ML-r2SCAN predicts that Al8GdLiMg6O32Sc8 [#1] has a bulk modulus of 182 GPa. ML-r2SCAN gives MgTl [#221] a plasma frequency of 9.47 eV. ML-r2SCAN with HSE06 band edges gives an Al dopant on a Mg site (Al_Mg) in B2C2Mg [#64] (remark: further charges may be stable) a transition level above valence band (+1/0) of 1.77 eV. ML-r2SCAN+rVV10 gives OSiTe(001) [#24] a surface energy of 0.62 J/m². ML-r2SCAN predicts that CoPt8W2 [#12] has a shear modulus of 107 GPa. ML-r2SCAN+rVV10 gives Mo2O11RaSe2 [#2] a shear modulus of 23.4 GPa. ML-r2SCAN with HSE06 band edges predicts that ZrW2 on ZnO(0001) (remark: this method failed a lab check) has an electron barrier of -0.36 eV. ML-r2SCAN+rVV10 gives Ag3Cs5H2Se5 [#113] a mean electron mass of 0.40 electron masses. ML-r2SCAN predicts that K4W2O6S2·3H2O(001) [#15] has a surface energy of 0.21 J/m². ML-r2SCAN predicts that Cu2Au2Ga [C2/m] has a plasma frequency of 7.57 eV. ML-HSE06 predicts that a Li dopant on a Zn site (Li_Zn) in ZnSnP2 (zinc tin diphosphide) [#122] (remark: further charges may be stable) has a transition level above valence band (0/-1) of 0.02 eV. ML-r2SCAN gives BaLa2N6Ta2 [#139] (temperature: 300 K) an isotopically pure lattice thermal conductivity of 5.1 W/(m K). ML-PBEsol+U predicts that Ba3Mg2MnSbF13 [P-1] has an electronic permittivity of 2.72. ML-r2SCAN+rVV10 with HSE06 band edges predicts that Ga (010) on a rutile-type SnO2 (100) substrate has an electron barrier of -0.55 eV. ML-PBEsol gives MoTe4Ti4(210) [#87] a work function of 3.72 eV. ML-r2SCAN+rVV10 predicts that glassy Ge–Sb–Te–Se (31 at.% Ge, 24 at.% Sb, 23 at.% Te and 22 at.% Se) (remark: a learned potential made the glass) has a Young's modulus of 27.4 GPa. an ML model of the study of adsorption in HSE06 (starting from r2SCAN's structures) predicts that Bi3SbTe2(01-12) [#166] has an adsorption energy of Cl by HSE06 of -0.43 eV. ML-r2SCAN gives a-SiO2/(Tb,Ga)Ox/a-HfO2 (Tb:Ga = 75:25 in the interlayer) (remark: a learned potential made the glass; this method failed a lab check; the HfO2 is largely crystalline) a threshold shift of -0.321 V. ML-r2SCAN gives BiRuSc2(100) [#123] a work function of 3.70 eV. ML-r2SCAN predicts that ordered Sn0.5Ge0.5F3 [#1] has a bulk modulus of 19.9 GPa. ML-r2SCAN with HSE06 band edges predicts that PdSb deposited on Si (100) (remark: this method failed a lab check) has an electron barrier of 0.61 eV. ML-r2SCAN+rVV10 with HSE06 band edges predicts that the 1L-SnSe2/Sn (100) interface (remark: this method failed a lab check) has an electron barrier of 0.06 eV. ML-QSGW predicts that In3LaN4 [#186] has an estimated band gap of 1.77 eV. ML-r2SCAN gives Al6MgO10 [#2] a bulk modulus of 214 GPa.